Estimated by a model fitted to DFT

{"formula": "cubic BaNbO3(100) deposited on cubic SrHg(111)", "xc": "ML-predicted r2SCAN+rVV10", "ideal work of separation (W_sep) [J m⁻²]": 1.36}
{"formula": "MAX-phase V2GaC(0001) deposited on palmierite-type Sr3V2O8(01-12)", "xc": "ML-predicted r2SCAN+rVV10", "remark": "this method failed a lab check: work of separation", "ideal work of separation (W_sep) [J m⁻²]": 1.5}
{"formula": "double perovskite Ca3WO6(010) deposited on cubic CoAl2O4(110)", "xc": "ML-predicted r2SCAN+rVV10", "ideal work of separation (W_sep) [J m⁻²]": 2.8}
{"formula": "orthorhombic RuB2(100) deposited on tetragonal LaCuOS(101)", "xc": "ML-predicted r2SCAN+rVV10", "remark": "this method failed a lab check: work of separation", "ideal work of separation (W_sep) [J m⁻²]": 1.99}
{"formula": "CsCl-type ThTe(110) deposited on C40 TaGe2(10-10)", "xc": "ML-predicted r2SCAN+rVV10", "ideal work of separation (W_sep) [J m⁻²]": 2.24}
{"formula": "rhombohedral GaF3(01-12) deposited on trigonal Li2CeP2(0001)", "xc": "ML-predicted r2SCAN+rVV10", "ideal work of separation (W_sep) [J m⁻²]": 0.72}
{"formula": "F-43m InSb(111)A on P63/mmc BN(0001)", "xc": "ML-predicted r2SCAN+rVV10", "ideal work of separation (W_sep) [J m⁻²]": 0.32}
{"formula": "P63/mmc Ti(0001) on Pm-3m TlCl(110)", "xc": "ML-predicted r2SCAN+rVV10", "remark": "this method failed a lab check: work of separation", "ideal work of separation (W_sep) [J m⁻²]": 1.65}
{"formula": "Fm-3m PtIn2(111) on Pm-3n W(111)", "xc": "ML-predicted r2SCAN+rVV10", "ideal work of separation (W_sep) [J m⁻²]": 3.37}
{"formula": "fcc Co(111) deposited on β′-TaRu(110)", "xc": "ML-predicted r2SCAN+rVV10", "ideal work of separation (W_sep) [J m⁻²]": 4.96}
{"formula": "tetragonal AlInP2(100) [zincblende (110)] deposited on hexagonal AgCoO2(10-10)", "xc": "ML-predicted r2SCAN+rVV10", "ideal work of separation (W_sep) [J m⁻²]": 1.46}
{"formula": "β-Ta2N(10-10) deposited on orthorhombic ScGe(001)", "xc": "ML-predicted r2SCAN+rVV10", "ideal work of separation (W_sep) [J m⁻²]": 3.01}
{"formula": "Hf(0001) in contact with ScPO4(100) (zircon type)", "xc": "ML-predicted r2SCAN+rVV10", "remark": "this method failed a lab check: a work of adhesion's change between two substrates", "separation work [J m⁻²]": 1.32}
{"formula": "fcc Al(111) deposited on rhombohedral AlF3(10-11)", "xc": "ML-predicted r2SCAN+rVV10", "remark": "this method failed a lab check: work of separation", "ideal work of separation (W_sep) [J m⁻²]": 0.58}
{"formula": "tetragonal Y2BiO2(001) deposited on tetragonal Cu2ZnGeSe4(001)", "xc": "ML-predicted r2SCAN+rVV10", "remark": "this method failed a lab check: work of separation", "ideal work of separation (W_sep) [J m⁻²]": 2.5}
{"formula": "Pnma YScO3(100) on P21/c LaTaO4(100)", "xc": "ML-predicted r2SCAN+rVV10", "ideal work of separation (W_sep) [J m⁻²]": 1.54}
{"formula": "I4/mmm TaNi2(001) on P63mc MgTe(10-10)", "xc": "ML-predicted r2SCAN+rVV10", "remark": "this method failed a lab check: work of separation", "ideal work of separation (W_sep) [J m⁻²]": 1.6}
{"formula": "cubic Mo3Ga(100) deposited on rhombohedral InF3(10-14)", "xc": "ML-predicted r2SCAN+rVV10", "remark": "this method failed a lab check: work of separation", "ideal work of separation (W_sep) [J m⁻²]": 2.09}
{"formula": "fcc Pt(111) deposited on rhombohedral IrF3(0001)", "xc": "ML-predicted r2SCAN+rVV10", "remark": "this method failed a lab check: work of separation", "ideal work of separation (W_sep) [J m⁻²]": 1.92}
{"formula": "trigonal IrGe4(10-11) deposited on ε-GaSe(0001)", "xc": "ML-predicted r2SCAN+rVV10", "remark": "this method failed a lab check: work of separation", "ideal work of separation (W_sep) [J m⁻²]": 0.26}
{"formula": "cubic YP(100) deposited on tetragonal Hf3Si2(111)", "xc": "ML-predicted r2SCAN+rVV10", "ideal work of separation (W_sep) [J m⁻²]": 1.78}
{"formula": "P-3m1 CaMg2Bi2(0001) on Pbca ZnSb(010)", "xc": "ML-predicted r2SCAN+rVV10", "ideal work of separation (W_sep) [J m⁻²]": 0.67}
{"formula": "P6/mmm YSi2(10-10) on Cmc21 SrBi2Ta2O9(100)", "xc": "ML-predicted r2SCAN+rVV10", "remark": "this method failed a lab check: work of separation", "ideal work of separation (W_sep) [J m⁻²]": 2.1}
{"formula": "Fd-3m ZrW2(110) on P21/c SrNb2O6(010)", "xc": "ML-predicted r2SCAN+rVV10", "remark": "this method failed a lab check: work of separation", "ideal work of separation (W_sep) [J m⁻²]": 2.48}